Neural-network predictions for known or invented materials (not calculations).

At the ML-r2SCAN+rVV10 with HSE06 band edges level, Cu3Au(111) on MgWO4(−111) (wolframite structure) shows a ΦBn of 0.84 eV.

According to ML-r2SCAN+rVV10 with HSE06 band edges, a hafnium monosilicide (210)/Mg₃NF₃(100) Schottky contact (remark: this method failed a lab check) has a ΦBn of 2.31 eV.

At the ML-r2SCAN+U level, Nd₃V₃S₂O₂₀ (space group C2/c, No. 15) shows a formation energy from the elements of -2.41 eV atom⁻¹.

At the ML-DFT (r2SCAN) level, a (011)-oriented Sm₃AsO₇ surface (space group Cmcm, No. 63) (remark: 4f levels left out) shows an ionization potential of 6.12 eV.

According to ML-r2SCAN+rVV10 with HSE06 band edges, Ir(111) on MgTiO3(0001) (ilmenite structure) has a ΦBn of 3.01 eV.

According to ML-hybrid DFT (HSE06), YHO (space group Pnma) has a predicted VBM–CBM gap of 4.15 eV.

At the ML-DFT (r2SCAN) level, a (111̄)-oriented Ca₄Y₂Mn₃Zn₉ surface (space group C2/m, No. 12) shows a surface energy γ of 1.01 J m-2.

At the ML-hybrid DFT (HSE06) level, amorphous Se₃₄Te₂₅Ge₂₁Si₁₃Ga₇ (remark: a learned potential made the glass) shows a predicted bandgap without tail states of 1.85 eV.

At the ML-r2SCAN+rVV10 with HSE06 band edges level, 1L-PtS₂ on an arsenic(011̄2) electrode (remark: this method failed a lab check) shows a ΦBn of 0.59 eV.

According to ML-r2SCAN+rVV10, BeSb₂Te₄Au₂ (space group P6₃/mcm, No. 193) has a shear elastic modulus of 15.7 GPa.

According to ML-DFT (r2SCAN), amorphous ZrO₂-Al₂O₃-Ta₂O₅ (molar ratio 91.9:5.4:2.7) (remark: a learned potential made the glass) has a total dielectric constant (electronic + ionic) of 22.5.

At the ML-DFT (r2SCAN) level, Ca₈Zn₄Ge₅Si₃O₂₈ (space group P1, No. 1) shows an effective mass of electrons of 0.47 mₑ.

According to ML-r2SCAN+rVV10, the Ag₂BaSnSe₄(001)/bismuth niobate (010) interface (remark: this method failed a lab check) has a work of separation (WoS) of 0.38 J m-2.

According to ML-r2SCAN+rVV10, the strontium sulfide (100)/BaMg₂Sb₂(101̄1) interface (remark: this method failed a lab check) has a work of separation (WoS) of 0.68 J m-2.

According to ML-r2SCAN+rVV10 with HSE06 band edges, a palladium monotelluride (101̄0)/Si₃Ge(112) [diamond structure (110)] Schottky contact (remark: this method failed a lab check) has a ΦBn of 0.51 eV.

At the ML-r2SCAN+rVV10 level, a film of silver(001) on lithium carbonate (001) (zabuyelite type) (remark: this method failed a lab check) shows an interfacial cleavage energy of 0.39 J m-2.

According to ML-r2SCAN+rVV10, a (130)-oriented GaSe₂ surface (space group Pnnm, No. 58) has a work function φ of 5.49 eV.

At the ML-DFT (r2SCAN) level, Na₃NiHg₁₂Pt₅O₆ (space group Imm2, No. 44) shows a predicted VBM–CBM gap of 0.00 eV.

According to ML-DFT (r2SCAN), K2Sr(SeO3)2 (space group R-3m) has a formation energy from the elements of -1.78 eV atom⁻¹.

According to ML-DFT (r2SCAN), PrCo₂Si₂ (space group I4/mmm, No. 139) has a mean linear CTE at room temperature of 8.8 ppm/K.

According to ML-DFT (PBEsol), PrNiPbH2 (space group P63/mmc) (remark: 4f levels left out) has a predicted VBM–CBM gap of 0.00 eV.

According to ML-DFT (r2SCAN), LiLa2Lu12Cu7O29 (space group I-4) has a K0 of 156 GPa.

According to ML-r2SCAN on a learned potential's paths, N migration by the vacancy mechanism in Al14Zn2In2SbN19 (space group Fdd2) (charge: -3, path: the easiest) has a diffusion energy barrier of 2.54 eV.

At the ML-r2SCAN+rVV10 level, amorphous SiO₂-HfO₂-ZrO₂ (32 mol% HfO₂ and 28 mol% ZrO₂, balance SiO₂) (remark: a learned potential made the glass) shows an elastic modulus of 100 GPa.